A fitted model's guesses for real and hypothetical materials (not first-principles results):

[ML-r²SCAN+rVV10] amorphous Zn₀.₅₅In₀.₂₉Al₀.₁₆O₁.₂₂₅ (remark: a learned potential made the glass): elastic modulus (E) = 101 GPa
[ML-r²SCAN+rVV10] amorphous Zn₀.₁K₀.₀₆C₀.₈₄ (2.551 g/cm3) (remark: a learned potential made the glass): elastic modulus (E) = 261 GPa
[ML-r²SCAN+rVV10] amorphous Sb₀.₄₆P₀.₂₈Se₀.₂₆ (remark: a learned potential made the glass): elastic modulus (E) = 28 GPa
[ML-r²SCAN+rVV10] amorphous Si–N (46 at.% Si and 54 at.% N, 2.685 g/cm3) (remark: a learned potential made the glass): elastic modulus (E) = 230 GPa